Machine-learning estimates (not simulated directly):

a-MgSiAlO<sub>x</sub> (Mg:Si:Al = 43:35:22); ML-r2SCAN+rVV10 (remark: a learned potential made the glass); Young's modulus (Y) 107 GPa
C<sub>2</sub>O<sub>6</sub>Rb<sub>2</sub>Sr (space group No. 166); ML-r2SCAN; m<sub>h</sub>* 2.94 m₀
AlCuMnO<sub>6</sub> (space group No. 15); ML-r2SCAN+U; m<sub>h</sub>* 3.3 m₀
La2O2Se (space group P-3m1); ML-r2SCAN (remark: without LO-TO splitting); top zone-centre optical mode 390 cm⁻¹
CoCsMnO<sub>3</sub> (space group No. 156), (11-20) slab; ML-r2SCAN+rVV10; ionization potential (IP) 3.10 eV
a-AlLaLuSiO<sub>x</sub> (Al:La:Lu:Si = 47:26:21:6); ML-r2SCAN+rVV10 (remark: a learned potential made the glass); ρ 5.40 g/cc
CsGa<sub>2</sub>O<sub>4</sub>Tl (space group No. 146), (01-15) slab; ML-r2SCAN+rVV10; ionization potential (IP) 4.62 eV
Ir2Au3 (space group P21/c); ML-r2SCAN; shear modulus G 47.7 GPa